Learned estimates of DFT results for known or invented materials (not simulated directly).

| crystal | space group | method | remark | result |
|---|---|---|---|---|
| film of HfGa2 on O-terminated diamond(111) | - | ML-r2SCAN with HSE06 band edges | this method failed a lab check | Ec − EF at the interface 3.63 eV |
| NiGeSeO6 | P42nm, No. 102 | ML-r2SCAN+U | - | predicted bandgap 1.07 eV |
| ScCu2Ga on GaN(0001) | - | ML-r²SCAN | - | interface energy E_int 0.19 J/m² |
| C15 LuIr2(111)/rock-salt MgO(100) contact | - | ML-r2SCAN+rVV10 with HSE06 band edges | this method failed a lab check | Ec − EF at the interface 2.58 eV |